Within ML-hybrid DFT (HSE06), K2Li2UIn15Te4S12 [P-1] is found to have an estimated least direct gap of 1.20 eV.
the lanthanum copper oxide La3CuO5 [Pnma] was studied in ML-r2SCANh, where its estimated least direct gap equals 3.70 eV.
Within ML-hybrid DFT (HSE06), HKO2Sc [Cmcm] is found to have an estimated least direct gap of 4.65 eV.
SnCl2·2H2O [P2_1/c] was studied in ML-GW (G0W0@r2SCAN), where its estimated least direct gap equals 6.13 eV.
Within ML-DFT (r2SCAN), AlCs3Li2Mo4O16 [I-42d] is found to have an estimated least direct gap of 4.78 eV.
Within ML-r2SCAN+U, the potassium uranium tin oxide KUSnO5 [C2/c] is found to have an estimated least direct gap of 2.33 eV.
Within ML-DFT (r2SCAN), the scandium gallium nitride Sc2Ga3N5 [P6_3mc] is found to have an estimated least direct gap of 1.83 eV.
ClCuH11Li7N2O [P-1] was studied in ML-hybrid DFT (HSE06), where its estimated least direct gap equals 4.08 eV.
Within ML-hybrid DFT (HSE06), C15H14BrNO2 [P-1] is found to have an estimated least direct gap of 3.64 eV.
Within ML-DFT (r2SCAN), the potassium titanium oxide K6Ti2O7 [P2_1/c] is found to have an estimated least direct gap of 4.13 eV.
the silver chromium tin chloride Ag3CrSn2Cl6 [C2/m] was studied in ML-hybrid DFT (HSE06), where its estimated least direct gap equals 2.14 eV.
Within ML-hybrid DFT (HSE06), the rubidium erbium mercury chloride Rb3Er2Hg3Cl11 [P-3m1] (remark: 4f levels left out) is found to have an estimated least direct gap of 2.46 eV.
Within ML-r2SCAN+U, Cu2Sn3F10 [P4/mmm] is found to have an estimated least direct gap of 1.02 eV.
Within ML-DFT (r2SCAN), BaSrPu2S2Br2O2 [P21/m] is found to have an estimated least direct gap of 0.52 eV.
Si13H13N3O5 [P-1] was studied in ML-hybrid DFT (HSE06), where its estimated least direct gap equals 3.64 eV.
Ba2NiO6Po [C2/m] was studied in ML-r2SCAN+U, where its estimated least direct gap equals 1.10 eV.